# ML estimates for possibly hypothetical materials (not simulated directly)

Within ML-HSE06, cobalt incorporated on the cadmium sublattice (Co_Cd) in cubic Cd₇MgTe₈ (space group F4̄3m) (remark: further charges may be stable) is found to have a transition level above valence band (+1/0) of 0.01 eV.

Calcium incorporated on the praseodymium sublattice (Ca_Pr) in tetragonal NbPr₂SbO₈ (space group I4̄m2) was studied in ML-DD-RSH-CAM (remark: further charges may be stable; 4f levels left out), where its transition level above valence band (+1/0) equals 1.43 eV.

Interstitial tellurium (Teᵢ) in tetragonal ZnCdTe₂ (space group I4̄2d) was studied in ML-r2SCAN+rVV10 with HSE06 band edges (remark: further charges may be stable), where its transition level above valence band (+1/0) equals 0.34 eV.

Antimony incorporated on the magnesium sublattice (Sb_Mg) in tetragonal Ga₂MgSiN₄ (space group I4̄2m) was studied in ML-r2SCAN with HSE06 band edges (remark: further charges may be stable), where its transition level above valence band (+1/0) equals 3.88 eV.

I on Te's site in Cd4Te3S (space group Pmm2) was studied in ML-HSE06 (remark: further charges may be stable), where its transition level above valence band (+1/0) equals 1.34 eV.

Nickel incorporated on the zinc sublattice (Ni_Zn) in orthorhombic BiAgZn₂Se₄ (space group Fmm2) was studied in ML-r2SCAN with HSE06 band edges (remark: further charges may be stable), where its transition level above valence band (+1/0) equals 0.11 eV.

Within ML-DD-RSH-CAM, a missing oxygen atom (v_O) in trigonal GaBiK₂O₄ (space group P3̄m1) (remark: further charges may be stable) is found to have a transition level above valence band (+1/0) of 2.78 eV.

Within ML-HSE06, interstitial thallium (Tlᵢ) in monoclinic WTl₂Se₄ (space group C2) (remark: further charges may be stable) is found to have a transition level above valence band (+1/0) of 1.54 eV.

Within ML-HSE06, a missing fluorine atom (v_F) in triclinic Rb₆S₅F₂ (space group P1) (remark: further charges may be stable) is found to have a transition level above valence band (+1/0) of 1.43 eV.

Within ML-HSE06, nitrogen incorporated on the sulfur sublattice (N_S) in tetragonal SnS₂ (tin disulfide) (space group I4₁/acd) (remark: further charges may be stable) is found to have a transition level above valence band (+1/0) of 0.83 eV.

Within ML-HSE06, interstitial boron (Bᵢ) in rhombohedral Cu₃(BO₃)₂ (copper orthoborate) (space group R3̄c) (remark: further charges may be stable) is found to have a transition level above valence band (+1/0) of 2.44 eV.

Interstitial oxygen (Oᵢ) in orthorhombic CaGaO₄B (space group Ccc2) was studied in ML-HSE06 (remark: further charges may be stable), where its transition level above valence band (+1/0) equals 1.52 eV.

Within ML-HSE06, magnesium incorporated on the copper sublattice (Mg_Cu) in monoclinic CdCu₂GeSe₂S₂ (space group C2) (remark: further charges may be stable) is found to have a transition level above valence band (+1/0) of 1.21 eV.

Silicon incorporated on the nitrogen sublattice (Si_N) in rock-salt aluminum nitride was studied in ML-HSE06 (remark: further charges may be stable), where its transition level above valence band (+1/0) equals 1.97 eV.

Hafnium incorporated on the scandium sublattice (Hf_Sc) in cubic Sc₂O₃ (scandium oxide) (space group Ia3̄) was studied in ML-PBE0 (remark: further charges may be stable), where its transition level above valence band (+1/0) equals 5.60 eV.

Substitutional sulfur (S_P) in orthorhombic P (phosphorus) (space group Cmce) was studied in ML-HSE06 (remark: further charges may be stable), where its transition level above valence band (+1/0) equals 0.08 eV.

Interstitial oxygen (Oᵢ) in tetragonal AlVO₄ (aluminum vanadate) (space group I4₁/a) was studied in ML-r2SCAN with HSE06 band edges (remark: further charges may be stable), where its transition level above valence band (+1/0) equals 1.36 eV.

Within ML-HSE06, hydrogen incorporated on the oxygen sublattice (H_O) in monoclinic Na₂Ti₆O₁₃ (sodium hexatitanate) (space group C2/m) (remark: further charges may be stable) is found to have a transition level above valence band (+1/0) of 3.85 eV.

Fluorine incorporated on the sulfur sublattice (F_S) in tetragonal DyCsS₄ (space group P4/nbm) was studied in ML-DD-RSH-CAM (remark: further charges may be stable; 4f levels left out), where its transition level above valence band (+1/0) equals 0.61 eV.

A sulfur antisite on the hafnium site (S_Hf) in orthorhombic HfInSbS₅ (space group Pnma) was studied in ML-r2SCAN+rVV10 with HSE06 band edges (remark: further charges may be stable), where its transition level above valence band (+1/0) equals 0.54 eV.

Within ML-r2SCAN with HSE06 band edges, bromine incorporated on the selenium sublattice (Br_Se) in cubic RhSbSe (space group P2₁3) (remark: further charges may be stable) is found to have a transition level above valence band (+1/0) of 1.15 eV.

Tellurium incorporated on the antimony sublattice (Te_Sb) in arsenopyrite-type rhodium diantimonide was studied in ML-HSE06 (remark: further charges may be stable), where its transition level above valence band (+1/0) equals 0.20 eV.

Within ML-DD-RSH-CAM, phosphorus incorporated on the silicon sublattice (P_Si) in monoclinic SiO₂ (silica) (space group C2/c) (remark: further charges may be stable) is found to have a transition level above valence band (+1/0) of 8.15 eV.

Within ML-HSE06, cadmium incorporated on the silver sublattice (Cd_Ag) in 2H delafossite silver aluminate (remark: further charges may be stable) is found to have a transition level above valence band (+1/0) of 2.33 eV.

Within ML-DD-RSH-CAM, F on Se's site in SrTeSe2 (space group Pm) (remark: further charges may be stable) is found to have a transition level above valence band (+1/0) of 0.78 eV.

Within ML-HSE06, fluorine incorporated on the oxygen sublattice (F_O) in monoclinic LaNbO₄ (lanthanum niobate) (space group C2/c) (remark: further charges may be stable) is found to have a transition level above valence band (+1/0) of 4.21 eV.

Tin incorporated on the bismuth sublattice (Sn_Bi) in triclinic BiY₃O₇ (space group P1̄) was studied in ML-r2SCAN with HSE06 band edges (remark: further charges may be stable), where its transition level above valence band (+1/0) equals 0.54 eV.

Within ML-r2SCAN with HSE06 band edges, a hydrogen interstitial (Hᵢ) in perovskite lanthanum rhodate (remark: further charges may be stable) is found to have a transition level above valence band (+1/0) of 1.80 eV.

Within ML-HSE06, magnesium incorporated on the erbium sublattice (Mg_Er) in hexagonal SnCuEr₃S₇ (space group P6₃) (remark: further charges may be stable; 4f levels left out) is found to have a transition level above valence band (+1/0) of 0.25 eV.

Within ML-r2SCAN with HSE06 band edges, a missing strontium atom (Va_Sr) in orthorhombic SrVO₅TeF (space group Pbca) (remark: further charges may be stable) is found to have a transition level above valence band (+1/0) of 1.04 eV.

Interstitial lutetium (Luᵢ) in rhombohedral LuRbTe₂ (space group R3̄m) was studied in ML-HSE06 (remark: further charges may be stable), where its transition level above valence band (+1/0) equals 1.94 eV.

Within ML-HSE06, bromine incorporated on the oxygen sublattice (Br_O) in Rh2O3(II)-type gallium oxide (remark: further charges may be stable) is found to have a transition level above valence band (+1/0) of 4.30 eV.